Learned estimates of DFT results for possibly hypothetical materials (not simulated directly)

AlN(10-10) [P6$_{3}$mc] contacted by Ti$_{2}$GaN(0001) [P6$_{3}$/mmc] by ML-r2SCAN+rVV10 with HSE06 band edges (remark: this method failed a lab check) -> Schottky barrier height for electrons 2.40 eV
GdVO$_{4}$(100) [I4$_{1}$/amd] contacted by Pt(111) [Fm-3m] by ML-r2SCAN+rVV10 with HSE06 band edges (remark: this method failed a lab check; 4f levels left out) -> Schottky barrier height for electrons 1.06 eV
SrN$_{2}$O$_{6}$(100) [Pa-3] contacted by TmTl(110) [Pm-3m] by ML-r2SCAN+rVV10 with HSE06 band edges (remark: this method failed a lab check; 4f levels left out) -> Schottky barrier height for electrons 0.76 eV
LaYO$_{3}$(100) [Pnma] contacted by ZrSi$_{2}$(010) [Cmcm] by ML-r2SCAN+rVV10 with HSE06 band edges (remark: this method failed a lab check) -> Schottky barrier height for electrons 2.15 eV
PbS(100) [Fm-3m] contacted by Ru(10-10) [P6$_{3}$/mmc] by ML-r2SCAN+rVV10 with HSE06 band edges (remark: this method failed a lab check) -> Schottky barrier height for electrons -0.03 eV
RhF$_{3}$(10-14) [R-3c] contacted by HfRu(110) [Pm-3m] by ML-r2SCAN+rVV10 with HSE06 band edges (remark: this method failed a lab check) -> Schottky barrier height for electrons 1.32 eV
Fm-3m Ag(111) on F-43m BeSe(110) by ML-r2SCAN+rVV10 with HSE06 band edges (remark: this method failed a lab check) -> Schottky barrier height for electrons 1.43 eV
CdS(111)A [F-43m] contacted by CoSi(100) [P2$_{1}$3], lattice match 3 by ML-r2SCAN+rVV10 with HSE06 band edges (remark: this method failed a lab check) -> Schottky barrier height for electrons 0.44 eV
BaS(100) [Fm-3m] contacted by FeNi(101) [P4/mmm], lattice match 2 by ML-r2SCAN+rVV10 with HSE06 band edges (remark: this method failed a lab check) -> Schottky barrier height for electrons 0.39 eV
Fm-3m TaN(100) on Fm-3m SrCl2(110) by ML-r2SCAN+rVV10 with HSE06 band edges (remark: this method failed a lab check) -> Schottky barrier height for electrons 1.47 eV
ZrGeTe$_{4}$(010) [Cmc2$_{1}$] contacted by Pt(110) [Fm-3m] by ML-r2SCAN+rVV10 with HSE06 band edges (remark: this method failed a lab check) -> Schottky barrier height for electrons 0.38 eV
Cs$_{2}$SnCl$_{6}$(111) [Fm-3m] contacted by CuTe(001) [Pmmn], lattice match 3 by ML-r2SCAN+rVV10 with HSE06 band edges (remark: this method failed a lab check) -> Schottky barrier height for electrons 0.96 eV
Fm-3m Cu(111) on P42/mnm NiF2(100) by ML-r2SCAN+rVV10 with HSE06 band edges (remark: this method failed a lab check) -> Schottky barrier height for electrons 2.63 eV
GaSb(100) [F-43m] contacted by NbO(110) [Pm-3m], lattice match 2 by ML-r2SCAN+rVV10 with HSE06 band edges (remark: this method failed a lab check) -> Schottky barrier height for electrons 0.50 eV
ZrSiO$_{4}$(110) [I4$_{1}$/amd] contacted by MoC(10-10) [P-6m2] by ML-r2SCAN+rVV10 with HSE06 band edges (remark: this method failed a lab check) -> Schottky barrier height for electrons 2.21 eV
Fm-3m CoSi2(110) on R-3c Al2O3(11-23) by ML-r2SCAN+rVV10 with HSE06 band edges (remark: this method failed a lab check) -> Schottky barrier height for electrons 4.29 eV